Estimates, from a fitted model

# ML-estimated thermal conductivity [W/(m K)]; ML-estimated formation energy [eV/atom]; ML-estimated bulk modulus [GPa]; ML-estimated Debye temperature [kelvins]; ML-estimated melting temperature [K]
Cu$_{11}$Mn$_{3}$GeO$_{12}$ | 1.9 -1.13 116 330 1309
ScGeV$_{3}$ | 11 -0.43 126 380 1806
Al1.85V0.15O3 (space group C2/m) | 9 -3.38 213 870 2161
Ba$_{0.1}$O$_{3}$SnSr$_{0.9}$ | 3.5 -2.61 165 510 2118
calcium aluminum arsenide (Ca$_{3}$AlAs$_{3}$) | 1.9 -1.17 51 320 1648
beryllium zinc selenide (BeZn$_{4}$Se$_{5}$) | 5.0 -0.88 71 290 1637
sodium yttrium samarium fluoride (Na$_{2}$YSmF$_{8}$) | 3.1 -4.00 71 380 1159
PbBiBaS$_{3}$F | 0.71 -1.45 38.2 200 1167
intermetallic Li$_{2}$Eu | 14 -0.03 12.7 180 631
calcium strontium phosphide (Ca$_{2}$SrP$_{2}$) | 4.2 -1.33 41.8 320 1766
Bi$_{2}$Cs$_{3}$Cl$_{3}$Br$_{6}$ | 0.22 -1.45 13.3 130 878
Sb$_{0.216}$As$_{0.054}$Bi$_{1.68}$S$_{3.05}$ | 0.64 -0.31 35.3 190 965
Cd6Ni25S27 | 9 -0.50 90 310 1208
ScYbErYSi$_{4}$O$_{14}$ | 3.8 -3.54 157 540 2113
Fe$_{2}$CI$_{2}$ | 2.6 0.00 29.9 170 940
Ti$_{4}$Sm$_{4}$LiBO$_{16}$ | 1.6 -3.44 160 490 1736